Estimates from a network trained on simulations for known or invented materials (not calculations).

## a-SiO2/(V,Tb)Ox/a-HfO2 (V:Tb = 75:25 in the interlayer)
ML-r²SCAN results
remark: a learned potential made the glass; this method failed a lab check; the HfO2 is largely crystalline
Vt shift: -0.222 V

## a-SiO2/(La,Bi)Ox/a-HfO2 (La:Bi = 75:25 in the interlayer)
ML-r²SCAN results
remark: a learned potential made the glass; this method failed a lab check; the HfO2 is largely crystalline
Vt shift: -0.710 V

## a-SiO2/(Sr,Ho)Ox/a-HfO2 (Sr:Ho = 75:25 in the interlayer)
ML-r²SCAN results
remark: a learned potential made the glass; this method failed a lab check; the HfO2 is largely crystalline
Vt shift: -0.992 V

## a-SiO2/(Pr,Ra)Ox/a-HfO2 (Pr:Ra = 50:50 in the interlayer)
ML-r²SCAN results
remark: a learned potential made the glass; this method failed a lab check; the HfO2 is largely crystalline
Vt shift: -0.906 V

## a-SiO2/(Mo,Ta)Ox/a-HfO2 (Mo:Ta = 50:50 in the interlayer)
ML-r²SCAN results
remark: a learned potential made the glass; this method failed a lab check; the HfO2 is largely crystalline
Vt shift: -0.286 V

## a-SiO2/(Dy,In)Ox/a-HfO2 (Dy:In = 75:25 in the interlayer)
ML-r²SCAN results
remark: a learned potential made the glass; this method failed a lab check; the HfO2 is largely crystalline
Vt shift: -0.316 V

## a-SiO2/(In,V)Ox/a-HfO2 (In:V = 75:25 in the interlayer)
ML-r²SCAN results
remark: a learned potential made the glass; this method failed a lab check; the HfO2 is largely crystalline
Vt shift: -0.130 V

## a-SiO2/(U,Sr)Ox/a-HfO2 (U:Sr = 75:25 in the interlayer)
ML-r²SCAN results
remark: a learned potential made the glass; this method failed a lab check; the HfO2 is largely crystalline
Vt shift: -0.350 V

## a-SiO2/a-HfO2 (oxide layer: 50% W + 50% Nb, 10.9×10¹⁴ cations/cm²)
ML-r²SCAN results
remark: a learned potential made the glass; this method failed a lab check; the HfO2 is largely crystalline
Vt shift: -0.211 V

## a-SiO2/(Gd,Ba)Ox/a-HfO2 (Gd:Ba = 75:25 in the interlayer)
ML-r²SCAN results
remark: a learned potential made the glass; this method failed a lab check; the HfO2 is largely crystalline
Vt shift: -0.748 V

## a-SiO2/(Pr,Zr)Ox/a-HfO2 (Pr:Zr = 50:50 in the interlayer)
ML-r²SCAN results
remark: a learned potential made the glass; this method failed a lab check; the HfO2 is largely crystalline
Vt shift: -0.373 V

## amorphous SiO2/HfO2 with an oxide layer of 75% Nd and 25% Tm
ML-r²SCAN results
remark: a learned potential made the glass; this method failed a lab check; the HfO2 is largely crystalline
Vt shift: -0.500 V

## a-SiO2/(Ac,Gd)Ox/a-HfO2 (Ac:Gd = 75:25 in the interlayer)
ML-r²SCAN results
remark: a learned potential made the glass; this method failed a lab check; the HfO2 is largely crystalline
Vt shift: -0.579 V

## amorphous SiO2/HfO2 with an oxide layer of Bi, at 10.9×10¹⁴ cations/cm²
ML-r²SCAN results
remark: a learned potential made the glass; this method failed a lab check; the HfO2 is largely crystalline
Vt shift: -0.719 V

## a-SiO2/(Na,U)Ox/a-HfO2 (Na:U = 75:25 in the interlayer)
ML-r²SCAN results
remark: a learned potential made the glass; this method failed a lab check; the HfO2 is largely crystalline
Vt shift: -1.168 V

## a-SiO2/(Cs,Pm)Ox/a-HfO2 (Cs:Pm = 75:25 in the interlayer)
ML-r²SCAN results
remark: a learned potential made the glass; this method failed a lab check; the HfO2 is largely crystalline
Vt shift: -1.821 V